Calculated results with some random noise added

GaN (P63mc), diffusion of gallium-site lanthanum via gallium vacancies, wurtzite, charge state -3 / approximate r2SCAN / migration energy barrier Em parallel to the (0 0 1) plane: 2.92 eV
beta-Ga2O3, calcium-for-gallium substitution paired with a chlorine-for-oxygen substitution / approximate HSE06 / (+2/+1) level relative to the valence band maximum: 0.27 eV
zinc-blende GaAs (F-43m), O on As's site next to Si on As's site / approximate HSE06 (remark: the host may rearrange around O_As–Si_As(-2)) / (0/-2) level relative to the valence band maximum: 1.37 eV
BN (P63/mmc), interstitial chlorine (Cl_i) diffusion, hexagonal, charge state -1 / approximate HSE06 / migration energy barrier Em parallel to the (0 0 1) plane: 0.11 eV
Al2O3 (R-3c), diffusion of aluminum-site zirconium via aluminum vacancies, corundum, charge state -2 / approximate r2SCAN / E_mig for 3D diffusion: 2.66 eV
monoclinic HfO2 (P21/c), C on O's site next to interstitial Li / approximate HSE06 / association energy (C_O^{-1} + Li_i^{+1} -> (C_O-Li_i)^{0}, isolated defects minus complex): 1.01 eV
bixbyite In2O3, molybdenum-for-indium substitution paired with a tin-for-indium substitution / approximate HSE06 / association energy (Mo_In^{+1} + Sn_In^{+1} -> (Mo_In-Sn_In)^{+2}, isolated defects minus complex): 0.05 eV
zircon (ZrSiO4), aluminum-for-silicon substitution paired with an yttrium-for-zirconium substitution / approximate HSE06 / acceptor ionization energy (0/-1): 0.4 eV
HfZrO4 (Pc), Ga on Hf's site next to Ti on Hf's site, an ordered alloy / approximate HSE06 / association energy (Ga_Hf^{-1} + Ti_Hf^{-1} -> (Ga_Hf-Ti_Hf)^{-2}, isolated defects minus complex): -0.14 eV
monoclinic ZrO2, gallium-for-zirconium substitution paired with a titanium-for-zirconium substitution / approximate HSE06 (remark: the host may rearrange around Ga_Zr–Ti_Zr(+1)) / (+1/0) level relative to the valence band maximum: 0.77 eV
diamond cubic Si, zinc at a substitutional site paired with an interstitial hydrogen atom / approximate HSE06 / association energy (Zn_Si^{-2} + H_i^{+1} -> (Zn_Si-H_i)^{-1}, isolated defects minus complex): 1.62 eV
InP (F-43m), Mg migration by the interstitial mechanism, zinc-blende, charge +2 / approximate r2SCAN / E_mig for 3D diffusion: 1.12 eV